ML estimates for materials that may not exist (not calculations).

When the neutral Zr vacancy in Zr₅TaC₆ in C2/m (Zr-rich growth conditions) is calculated with ML-r²SCAN, the formation energy is 7.72 eV.

We ran ML-r²SCAN on Fe–Co–B glass (91 at.% Fe, 5 at.% Co and 4 at.% B) (remark: a learned potential made the glass) and found that its density is 7.62 g/cm³.